Surrogate-model predictions

{"compound": "ScAlN2(110) [wurtzite (10-10)] with a Bi12SiO20(110) overlayer", "method": "surrogate r²SCAN+rVV10", "work of separation (WoS) [J m-2]": 2.23}
{"compound": "NaCl(110) with a MgAl2O4(100) overlayer", "method": "surrogate r²SCAN+rVV10", "work of separation (WoS) [J m-2]": 0.88}
{"compound": "Co2Al9(001) with a PdAs2(110) overlayer", "method": "surrogate r²SCAN+rVV10", "work of separation (WoS) [J m-2]": 2.28}
{"compound": "AuSn(10-10) with a FeRh(100) overlayer", "method": "surrogate r²SCAN+rVV10", "work of separation (WoS) [J m-2]": 2.65}
{"compound": "P4/nmm ZrSiS(001) on Fm-3m SrF2(111)", "method": "surrogate r²SCAN+rVV10", "remark": "this method failed a lab check: work of separation", "work of separation (WoS) [J m-2]": 0.39}
{"compound": "Rb2SnCl6(100) with a Mo5Ge3(100) overlayer", "method": "surrogate r²SCAN+rVV10", "remark": "this method failed a lab check: work of separation", "work of separation (WoS) [J m-2]": 0.63}
{"compound": "CoSi(100) with a TiTc(100) overlayer", "method": "surrogate r²SCAN+rVV10", "work of separation (WoS) [J m-2]": 4.86}
{"compound": "MgI2(0001) with a V6Si5(011) overlayer", "method": "surrogate r²SCAN+rVV10", "remark": "this method failed a lab check: work of separation", "work of separation (WoS) [J m-2]": 0.42}
{"compound": "FeAs2(001) with a FeSn(10-10) overlayer", "method": "surrogate r²SCAN+rVV10", "remark": "this method failed a lab check: work of separation", "work of separation (WoS) [J m-2]": 1.91}
{"compound": "Be(0001) with a Po(100) overlayer", "method": "surrogate r²SCAN+rVV10", "work of separation (WoS) [J m-2]": 0.75}
{"compound": "MgNb2O6(010) with a VNi3(001) overlayer", "method": "surrogate r²SCAN+rVV10", "remark": "this method failed a lab check: work of separation", "work of separation (WoS) [J m-2]": 2.67}
{"compound": "BaSiO3(001) with a Nb6C5(021) overlayer", "method": "surrogate r²SCAN+rVV10", "remark": "this method failed a lab check: work of separation", "work of separation (WoS) [J m-2]": 1.56}
{"compound": "I4/mcm Ta2Ni(211) on Fm-3m Ca(100)", "method": "surrogate r²SCAN+rVV10", "work of separation (WoS) [J m-2]": 2.23}
{"compound": "Im-3m Li(100) on Cmcm FeAl6(111)", "method": "surrogate r²SCAN+rVV10", "work of separation (WoS) [J m-2]": 1.74}
{"compound": "LaBi(100) with a PrHg(111) overlayer", "method": "surrogate r²SCAN+rVV10", "work of separation (WoS) [J m-2]": 1.23}
{"compound": "LaCrO3(110) with a CuS(0001) overlayer", "method": "surrogate r²SCAN+rVV10", "remark": "this method failed a lab check: work of separation", "work of separation (WoS) [J m-2]": 1.2}
{"compound": "ScNiBi(110) with a BaAg2(121) overlayer", "method": "surrogate r²SCAN+rVV10", "remark": "this method failed a lab check: work of separation", "work of separation (WoS) [J m-2]": 1.53}
{"compound": "Rb2TeCl6(100) with a rhombohedral GeTe(11-20) overlayer", "method": "surrogate r²SCAN+rVV10", "work of separation (WoS) [J m-2]": 0.19}
{"compound": "TiRe(110) with a NdMg2(100) overlayer", "method": "surrogate r²SCAN+rVV10", "work of separation (WoS) [J m-2]": 2.91}
{"compound": "Zn2V2O7(110) with a ZrB2(0001) overlayer", "method": "surrogate r²SCAN+rVV10", "remark": "this method failed a lab check: work of separation", "work of separation (WoS) [J m-2]": 3.57}
{"compound": "RhTe(10-10) with a CoGe2(111) overlayer", "method": "surrogate r²SCAN+rVV10", "work of separation (WoS) [J m-2]": 1.64}
{"compound": "Pa-3 PtAs2(110) on Fm-3m MgO(100)", "method": "surrogate r²SCAN+rVV10", "work of separation (WoS) [J m-2]": 0.48}
{"compound": "TbHg(111) with an Os(0001) overlayer", "method": "surrogate r²SCAN+rVV10", "work of separation (WoS) [J m-2]": 3.37}
{"compound": "Li3Sb(111) with a Ti2AlC(0001) overlayer", "method": "surrogate r²SCAN+rVV10", "remark": "this method failed a lab check: work of separation", "work of separation (WoS) [J m-2]": 1.62}
{"compound": "Zn(0001) with a Nb4AlC3(0001) overlayer", "method": "surrogate r²SCAN+rVV10", "work of separation (WoS) [J m-2]": 3.22}
{"compound": "monoclinic MoO2(010) with a TaP(101) overlayer", "method": "surrogate r²SCAN+rVV10", "work of separation (WoS) [J m-2]": 2.22}
{"compound": "MoB2(01-12) with a Nb2C(201) overlayer", "method": "surrogate r²SCAN+rVV10", "work of separation (WoS) [J m-2]": 5.57}
{"compound": "VNi3(101) with a TiAl3(001) overlayer", "method": "surrogate r²SCAN+rVV10", "work of separation (WoS) [J m-2]": 4.72}
{"compound": "WO3(001) with a Cu3VSe4(100) overlayer", "method": "surrogate r²SCAN+rVV10", "work of separation (WoS) [J m-2]": 0.44}
{"compound": "Si(100) with a Zr5Te4(110) overlayer", "method": "surrogate r²SCAN+rVV10", "remark": "this method failed a lab check: work of separation", "work of separation (WoS) [J m-2]": 1.44}
{"compound": "Pm-3n V3Sb(110) on Fm-3m Mg2Sn(110)", "method": "surrogate r²SCAN+rVV10", "remark": "this method failed a lab check: work of separation", "work of separation (WoS) [J m-2]": 2.73}
{"compound": "B6O(10-11) with a TaBO4(110) overlayer", "method": "surrogate r²SCAN+rVV10", "work of separation (WoS) [J m-2]": 3.2}